Machine-learning estimates, not calculations

monoclinic zirconium(IV) oxide (No. 14), Fe-Na pair (Fe<sub>i</sub>–Na<sub>i</sub>) by estimated HSE06 -> binding energy (positive if they attract) (Fermi level at the conduction band's bottom) 0.45 eV
tantalum(III) nitride (TaN) (No. 187), N-vacancy-assisted migration of N-site Pd, WC-type by ML-estimated r2SCAN -> migration barrier 4.77 eV